Machine-learning estimates, not calculations

ML-predicted HSE06 gives interstitial Cl next to interstitial F in zinc-blende GaAs [F-43m] (remark: shallow levels aren't counted) a transition level above valence band (0/-2) of 1.09 eV. ML-predicted HSE06 predicts that As on C's site next to a vacancy of Si in 4H-SiC [P63mc] (remark: shallow levels aren't counted) has a transition level above valence band (+1/0) of 0.45 eV. ML-estimated HSE06 gives a C substitutional on Zr next to an As substitutional on Zr (C_Zr–As_Zr) in monoclinic ZrO2 (remark: shallow levels aren't counted) a transition level above valence band (+3/+2) of 0.39 eV. ML-HSE06 gives a Ge-vacancy complex (V_C–Ge_C) in diamond (C) (remark: shallow levels aren't counted) a transition level above valence band (-1/-2) of 3.04 eV. ML-estimated HSE06 gives an Y substitutional on Al next to a Re substitutional on Al (Y_Al–Re_Al) in corundum (Al2O3) (remark: shallow levels aren't counted) a transition level above valence band (-2/-3) of 8.05 eV. ML-HSE06 gives a Sr substitutional on Hf next to an In substitutional on Hf (Sr_Hf–In_Hf) in HfZrO4 [Pc] (ordered alloy) (remark: shallow levels aren't counted) a transition level above valence band (0/-1) of 0.84 eV. ML-estimated HSE06 gives a N interstitial defect next to a Si substitutional on Y (N_i–Si_Y) in bixbyite Y2O3 (remark: shallow levels aren't counted) a transition level above valence band (+1/0) of 2.43 eV. surrogate HSE06 gives a C substitutional on Sn next to an Al substitutional on Sn (C_Sn–Al_Sn) in rutile SnO2 (remark: shallow levels aren't counted) a transition level above valence band (+2/+1) of 0.26 eV. ML-HSE06 predicts that a K interstitial defect next to a Be substitutional on Si (K_i–Be_Si) in low quartz (SiO2) (remark: shallow levels aren't counted) has a transition level above valence band (0/-1) of 2.08 eV. estimated HSE06 predicts that Hf on Be's site next to interstitial vanadium (V, which isn't a vacancy) in wurtzite BeO [P63mc] (remark: shallow levels aren't counted) has a transition level above valence band (+3/+2) of 4.92 eV. ML-HSE06 predicts that Ge on Ga's site next to Sr on Ga's site in wurtzite GaN [P63mc] (remark: shallow levels aren't counted) has a transition level above valence band (+1/0) of 0.36 eV. estimated HSE06 predicts that a Zr substitutional on Zn next to a P substitutional on Zn (Zr_Zn–P_Zn) in ZnSe (remark: shallow levels aren't counted) has a transition level above valence band (+3/+1) of 0.99 eV. surrogate HSE06 gives a F interstitial defect next to a Co interstitial defect (F_i–Co_i) in monoclinic Ga2O3 (remark: shallow levels aren't counted) a transition level above valence band (+1/0) of 2.95 eV. ML-estimated HSE06 predicts that a S substitutional on O next to an As substitutional on Ge (S_O–As_Ge) in alpha-quartz GeO2 [P3121] (remark: shallow levels aren't counted) has a transition level above valence band (+3/+1) of 0.6 eV. ML-predicted HSE06 predicts that Cl on O's site next to Ti on Zn's site in wurtzite ZnO [P63mc] (remark: shallow levels aren't counted) has a transition level above valence band (+3/+2) of 1.78 eV. ML-HSE06 gives Lu on Hf's site next to Re on Hf's site in HfO2 [Pca21] (remark: shallow levels aren't counted) a transition level above valence band (0/-1) of 4.06 eV. surrogate HSE06 predicts that a Mn interstitial defect next to a Ni substitutional on Al (Mn_i–Ni_Al) in AlN (remark: shallow levels aren't counted) has a transition level above valence band (+1/0) of 2.62 eV. ML-HSE06 gives a Ti substitutional on Ce next to an As substitutional on O (Ti_Ce–As_O) in cubic CeO2 (remark: shallow levels aren't counted) a transition level above valence band (+5/+3) of 1.5 eV. ML-HSE06 gives a Ti substitutional on W next to a Sr substitutional on W (Ti_W–Sr_W) in tungstenite (WS2) [P63/mmc] (remark: shallow levels aren't counted) a transition level above valence band (-1/-2) of 0.85 eV. ML-predicted HSE06 gives the O self-interstitial next to an Ag substitutional on In (O_i–Ag_In) in cubic In2O3 (remark: shallow levels aren't counted) a transition level above valence band (+2/+1) of 0.44 eV. ML-predicted HSE06 predicts that a Hf substitutional on La next to a C substitutional on O (Hf_La–C_O) in hexagonal La2O3 (remark: shallow levels aren't counted) has a transition level above valence band (+3/+1) of 2.98 eV. estimated HSE06 gives a C interstitial defect next to a Zr substitutional on Si (C_i–Zr_Si) in β-Si3N4 (remark: shallow levels aren't counted) a transition level above valence band (+1/0) of 2.04 eV. ML-estimated HSE06 gives the Si self-interstitial next to antisite O on the N sublattice (Si_i–O_N) in sinoite (Si2N2O) (remark: shallow levels aren't counted) a transition level above valence band (+2/+1) of 1.36 eV. surrogate HSE06 gives the Mg self-interstitial next to a Sn substitutional on Mg (Mg_i–Sn_Mg) in MgO (remark: shallow levels aren't counted) a transition level above valence band (0/-1) of 6.2 eV. estimated HSE06 predicts that an Y substitutional on Si next to a Sr substitutional on Hf (Y_Si–Sr_Hf) in HfSiO4 [I41/amd] (remark: shallow levels aren't counted) has a transition level above valence band (-1/-2) of 1.65 eV. surrogate HSE06 gives a Zn substitutional on Mo next to an In substitutional on Mo (Zn_Mo–In_Mo) in 2H-MoS2 (remark: shallow levels aren't counted) a transition level above valence band (-2/-3) of 1.02 eV. estimated HSE06 gives a Zr substitutional on La next to a Sb substitutional on Al (Zr_La–Sb_Al) in rhombohedral LaAlO3 (remark: shallow levels aren't counted) a transition level above valence band (+1/0) of 4.68 eV. ML-HSE06 gives a C interstitial defect next to P on a lattice site (C_i–P_Si) in Si (remark: shallow levels aren't counted) a transition level above valence band (+1/0) of 0.57 eV. ML-predicted HSE06 predicts that Ag on W's site next to Te on Se's site in 2H-WSe2 [P63/mmc] (remark: shallow levels aren't counted) has a transition level above valence band (0/-1) of 0.51 eV. surrogate HSE06 gives a Zn substitutional on Ti next to an Ag substitutional on Ti (Zn_Ti–Ag_Ti) in tetragonal SrTiO3 [I4/mcm] (remark: shallow levels aren't counted) a transition level above valence band (-3/-5) of 1.52 eV. ML-HSE06 predicts that a Mn interstitial defect next to B on a lattice site (Mn_i–B_Ge) in Ge (remark: shallow levels aren't counted) has a transition level above valence band (+1/0) of 0.47 eV. ML-predicted HSE06 gives a vanadium interstitial defect next to an As substitutional on In in InP (remark: shallow levels aren't counted) a transition level above valence band (+3/+1) of 0.5 eV.